Sr2FeTeO6 [I4/m], (231) surface, from the bulk band edges
functional: ML-HSE06
VBM depth below vacuum: 3.94 eV

NiAl(110) deposited on BeO(11−20)
functional: ML-r²SCAN+rVV10 with HSE06 band edges
n-type Schottky barrier: 4.97 eV

silicon yttrium oxynitride glass (Si0.56Y0.44O1.145N0.423)
functional: ML-r2SCAN
remark: a learned potential made the glass
estimated E_gap (incl. tail states): 3.64 eV

amorphous Ta1O1.82N0.45 on monolayer MoTe2
functional: ML-r²SCAN with hybrid band edges
remark: a learned potential made the glass; this method failed a lab check
conduction band step from the semiconductor to the insulator: 0.27 eV

ZnYAlTe4 [P-1], at 300 K
functional: ML-r²SCAN+rVV10
phonon thermal conductivity of the isotopically pure crystal: 2.20 W/mK

NiMoO4 [P-1], (100) surface, from the bulk band edges
functional: ML-r2SCAN
VBM depth below vacuum: 7.71 eV

Al0.43Sn0.29In0.21Ga0.07Ox glass
functional: ML-r²SCAN+rVV10
remark: a learned potential made the glass
density: 5.33 g/cm^3

FeInVF6 [No. 5]
functional: ML-r²SCAN+U
remark: without LO-TO splitting
highest Γ-point phonon frequency: 495 cm⁻¹